Estimates, from a fitted model

# ML-estimated room-temperature thermal conductivity [W/(m K)]; ML-estimated Debye temperature [K]; ML-estimated atomic volume [Å^3]
CsRbH3: 1.71 170 25.3
CoPO: 15.5 640 11.01
Yb2Zr2O7: 2.51 510 12.62
AgAs2: 3.97 210 20.9
Cs2LiInHgBr8: 0.292 120 34.4
Li0.12Na0.88F: 7.3 490 11.99
AsF3: 1.29 190 16.48
CeSi12Os4: 6.6 480 14.78